A fitted model's guesses (not calculations):

Na6GeI8 (space group Cc)
functional: ML-r2SCAN+rVV10
electron band mass: 1.27 m₀

amorphous yttrium silicon scandium oxide (Y0.37Si0.32Sc0.31O1.66)
functional: ML-DFT (r2SCAN)
remark: a learned potential made the glass
predicted electronic band gap taking tail states into account: 4.41 eV